Machine-learning estimates, not calculations

ML-r2SCAN+rVV10 run on trigonal Ni₂In₃ (101̄0)/orthorhombic YAlO₃ (110) interface (remark: this method failed a lab check: work of separation) finished: work of separation = 1.3 J/m²
ML-r2SCAN+rVV10 run on orthorhombic AuSn₄ (010)/orthorhombic PdP₂O₆ (010) interface (remark: this method failed a lab check: work of separation) finished: work of separation = 0.63 J/m²
ML-r2SCAN+rVV10 run on Pbcn W2C(101) on P42/mnm TiO2(100) (remark: this method failed a lab check: work of separation) finished: work of separation = 1.97 J/m²
ML-r2SCAN+rVV10 run on P6222 NbSi2(10-10) on P63/mmc Lu(10-10) finished: work of separation = 3.7 J/m²
ML-r2SCAN+rVV10 run on Pm-3m LaSn3(110) on R3m Ga3PO7(11-20) (remark: this method failed a lab check: work of separation) finished: work of separation = 2.33 J/m²
ML-r2SCAN+rVV10 run on Fm-3m ScSb(100) on F-43m GaP(100) (remark: this method failed a lab check: work of separation) finished: work of separation = 0.72 J/m²
ML-r2SCAN+rVV10 run on pyrite-type PtAs₂ (110)/rhombohedral KHoS₂ (101̄4) interface finished: work of separation = 0.7 J/m²
ML-r2SCAN+rVV10 run on FeB-type ZrGe (010)/β-Mo₂N (001) interface finished: work of separation = 3.04 J/m²
ML-r2SCAN+rVV10 run on orthorhombic TiSi (001)/hexagonal Si₃N₄ (0001) interface (remark: this method failed a lab check: work of separation) finished: work of separation = 2.87 J/m²
ML-r2SCAN+rVV10 run on cubic Co₂MnGa (110)/hexagonal AgCoO₂ (101̄0) interface (remark: this method failed a lab check: work of separation) finished: work of separation = 2.23 J/m²
ML-r2SCAN+rVV10 run on orthorhombic YSi (010)/rhombohedral KErS₂ (101̄4) interface (remark: this method failed a lab check: work of separation) finished: work of separation = 1.26 J/m²
ML-r2SCAN+rVV10 run on orthorhombic YGe (001)/tetragonal ZrAl₃ (001) interface finished: work of separation = 1.85 J/m²
ML-r2SCAN+rVV10 run on I4/mmm TiGa3(101) on P-6m2 ZrTe(11-20) finished: work of separation = 1.97 J/m²
ML-r2SCAN+rVV10 run on trigonal TiSe₂ (0001)/tetragonal MoSi₂ (001) interface finished: work of separation = 0.97 J/m²
ML-r2SCAN+rVV10 run on post-perovskite CaPtO₃ (010)/tetragonal CsAgO (110) interface finished: work of separation = 1.31 J/m²
ML-r2SCAN+rVV10 run on half-Heusler LiZnP (110)/rhombohedral SrZrN₂ (101̄4) interface finished: work of separation = 0.94 J/m²